Estimated by a model fitted to DFT

film of cubic Mo₃Si(111) on rhombohedral Sb₂TeSe₂(0001)
functional: ML-estimated r²SCAN+rVV10
remark: this method failed a lab check: work of separation
work of separation: 2.6 J/m²

film of monoclinic Ni₃Sn₄(100) on cubic NaBr(100)
functional: ML-estimated r²SCAN+rVV10
remark: this method failed a lab check: work of separation
work of separation: 0.7 J/m²

film of fcc Rh(110) on orthorhombic W₂C(010)
functional: ML-estimated r²SCAN+rVV10
work of separation: 5.2 J/m²

film of cubic Co₂MnGa(110) on tetragonal V₃B₂(100)
functional: ML-estimated r²SCAN+rVV10
work of separation: 4.9 J/m²

film of cubic Sc₃InN(100) on cubic Si(100)
functional: ML-estimated r²SCAN+rVV10
remark: this method failed a lab check: work of separation
work of separation: 2.5 J/m²

Cmcm HfGe2(010) on P4/nmm PrOI(001)
functional: ML-estimated r²SCAN+rVV10
remark: this method failed a lab check: work of separation
work of separation: 0.3 J/m²

film of cubic HoTl(111) on hexagonal TaB₂(10-11)
functional: ML-estimated r²SCAN+rVV10
work of separation: 2.4 J/m²

film of Pd(111) on TiSi₂(001) (C54 structure)
functional: ML-estimated r²SCAN+rVV10
remark: this method has passed no lab check, and failed one on pairs that react
work of separation: 4.3 J/m²

film of cubic Cu₃Au(110) on tetragonal NiSi₃P₄(100)
functional: ML-estimated r²SCAN+rVV10
remark: this method failed a lab check: work of separation
work of separation: 2 J/m²

film of rhombohedral Sb₂TeSe₂(0001) on trigonal SrMg₂N₂(10-11)
functional: ML-estimated r²SCAN+rVV10
work of separation: 0.5 J/m²

film of B2 ErMg(111) on rhombohedral PdCoO₂(0001)
functional: ML-estimated r²SCAN+rVV10
work of separation: 5.7 J/m²

film of cubic YZn(100) on monoclinic MoO₂(100)
functional: ML-estimated r²SCAN+rVV10
work of separation: 3.1 J/m²

I4/mcm Nb5Si3(101) on P-6m2 ZrTe(10-11)
functional: ML-estimated r²SCAN+rVV10
work of separation: 3.4 J/m²

film of tetragonal NbAs(001) on rhombohedral PdCoO₂(0001)
functional: ML-estimated r²SCAN+rVV10
work of separation: 5.7 J/m²

film of monoclinic NbAs₂(10-1) on monoclinic Nb₆C₅(110)
functional: ML-estimated r²SCAN+rVV10
work of separation: 2.6 J/m²

Im-3m Mo(100) on P63/mmc Ti2GaC(0001)
functional: ML-estimated r²SCAN+rVV10
work of separation: 4.4 J/m²

film of tetragonal Sr₂TiO₄(110) on tetragonal CuInS₂(101)
functional: ML-estimated r²SCAN+rVV10
work of separation: 1.2 J/m²

Pnma NiGe(101) on R-3m Bi(0001)
functional: ML-estimated r²SCAN+rVV10
work of separation: 1.1 J/m²

film of orthorhombic RuB₂(110) on orthorhombic Ti₆Ge₅(010)
functional: ML-estimated r²SCAN+rVV10
work of separation: 3.4 J/m²

film of tetragonal NbAs(101) on cubic MgRh₂O₄(110)
functional: ML-estimated r²SCAN+rVV10
remark: this method failed a lab check: work of separation
work of separation: 3.5 J/m²

Immm Nb3B4(101) on Pm-3m CoAl(100)
functional: ML-estimated r²SCAN+rVV10
work of separation: 5.9 J/m²

F-43m AlSb(110) on Pm-3m CsBr(100)
functional: ML-estimated r²SCAN+rVV10
work of separation: 0.6 J/m²

film of CsCl-type NdHg(100) on orthorhombic Ge₂ON₂(110)
functional: ML-estimated r²SCAN+rVV10
remark: this method failed a lab check: work of separation
work of separation: 3.3 J/m²

R-3m NaScO2(10-14) on C2/c LuNbO4(110)
functional: ML-estimated r²SCAN+rVV10
work of separation: 1.1 J/m²